Surrogate-model predictions

Rh(111) on B-terminated ReB<sub>2</sub>(0001)
functional: ML-estimated r2SCAN+rVV10
remark: this method has passed no lab check, and failed one on pairs that react
work of separation (WoS): 4.05 J/m^2

F-43m CuI(110) on Fm-3m Na2Se(111)
functional: ML-estimated r2SCAN+rVV10
work of interfacial separation: 0.2 J/m^2

Ti<sub>2</sub>AlC(0001) (P6<sub>3</sub>/mmc)/WB(001) (I4<sub>1</sub>/amd) interface
functional: ML-estimated r2SCAN+rVV10
work of interfacial separation: 5.44 J/m^2

Na(110) on TiB(210)
functional: ML-estimated r2SCAN+rVV10
remark: this method has passed no lab check, and failed one on pairs that react
work of separation (WoS): 1.25 J/m^2

Be(0001) on La<sub>2</sub>SiO<sub>5</sub>(−101)
functional: ML-estimated r2SCAN+rVV10
remark: this method failed a lab check: a work of adhesion's change between two substrates
work of separation (WoS): 0.99 J/m^2

SrCl<sub>2</sub>(111) (Fm-3m)/InF<sub>3</sub>(0001) (R-3c) interface
functional: ML-estimated r2SCAN+rVV10
work of interfacial separation: 0.51 J/m^2

TiSi<sub>2</sub>(001) (Cmcm)/GaAs(110) (F-43m) interface
functional: ML-estimated r2SCAN+rVV10
remark: this method failed a lab check: work of separation
work of interfacial separation: 1.09 J/m^2

GaSe(0001) (P-6m2)/CuPN<sub>2</sub>(110) (I-42d) interface
functional: ML-estimated r2SCAN+rVV10
work of interfacial separation: 0.36 J/m^2

CoSi<sub>2</sub>(111) (Fm-3m)/Tb<sub>2</sub>O<sub>2</sub>Te(101) (I4/mmm) interface
functional: ML-estimated r2SCAN+rVV10
remark: this method failed a lab check: work of separation
work of interfacial separation: 1.34 J/m^2

PdTe(0001) (P6<sub>3</sub>/mmc)/Al<sub>2</sub>O<sub>3</sub>(0001) (R-3c) interface
functional: ML-estimated r2SCAN+rVV10
remark: this method failed a lab check: work of separation
work of interfacial separation: 0.98 J/m^2

Cmcm ZrSi2(010) on Pm-3m TmMg(110)
functional: ML-estimated r2SCAN+rVV10
work of interfacial separation: 3.22 J/m^2

Cu<sub>3</sub>Sn(021) (Pmmn)/LaCu<sub>2</sub>(10-11) (P6/mmm) interface
functional: ML-estimated r2SCAN+rVV10
work of interfacial separation: 2.38 J/m^2

HfGeTe<sub>4</sub>(010) (Cmc2<sub>1</sub>)/Cu<sub>3</sub>NbSe<sub>4</sub>(110) (P-43m) interface
functional: ML-estimated r2SCAN+rVV10
work of interfacial separation: 0.4 J/m^2

Li(111) (Im-3m)/Fe<sub>2</sub>O<sub>3</sub>(0001) (R-3c) interface
functional: ML-estimated r2SCAN+rVV10
remark: this method failed a lab check: work of separation
work of interfacial separation: 3.31 J/m^2

Gd<sub>3</sub>BiO<sub>3</sub>(100) (C2/m)/Na<sub>2</sub>S(111) (Fm-3m) interface
functional: ML-estimated r2SCAN+rVV10
work of interfacial separation: 0.47 J/m^2

CaBr<sub>2</sub>(100) (Pnnm)/YTaO<sub>4</sub>(11-1) (P2/c) interface
functional: ML-estimated r2SCAN+rVV10
work of interfacial separation: 0.54 J/m^2